Estimates, from a fitted model

ML-estimated transverse sound velocity [km/s]:
Hf2TiMn is 2.16
Ba2 Ge4 H2 O11 is 2.71
Bi1 Mn2 S1 Yb1 is 1.97
Cd2 Fe4 O15 Pb2 Pr2 is 2.91
K8Zn9.22Cu8.78Sb28 is 1.85
Ge(InS2)2 is 2.19
Ta0.95Nb0.05 is 2.08
K0.6Na0.4F is 2.83